1. LiK2PO4 [Cmc21, orthorhombic]: ML-r²SCAN hydrostatic bulk modulus 45 GPa
2. AgNaSiF6 [P4/nmm, tetragonal]: ML-HSE06 predicted least direct gap 5.23 eV
3. Cu3Pd12Sc [P4/mmm, tetragonal]: ML-r²SCAN lowest plasma frequency 4.10 eV
4. Ni2RhCoLa6 [R3, rhombohedral]: ML-r²SCAN permittivity at 633 nm (ε1) -1.3
5. BiFe4InLa6 [P4/mmm, tetragonal]: ML-r²SCAN universal anisotropy index 0.55
6. CuLaO2 [P4/nmm, tetragonal], neutral vacant O site (VO), μ_O at the O-rich limit: ML-r²SCAN+rVV10 unrelaxed formation energy 5.4 eV
7. MgSr3As6O18Br2 [P3, trigonal]: ML-HSE06 predicted least direct gap 4.31 eV
8. Ba5CaSe6 [C2/m, monoclinic]: ML-r²SCAN+rVV10 electron density of states mass 1.01 m_e